Output of a DFT surrogate for known or invented materials:

Task: estimate the ML-r2SCAN result for Sr3Zr4Fe4P4Pd4 (P4/mbm).
Answer: intraband plasma frequency 1.9 eV

Q: What does ML-r2SCAN give for a neutral oxygen vacancy defect in rhombohedral InNi₂SbO₆ (R3, rhombohedral) (O-rich)?
A: The E_form is 3.8 eV.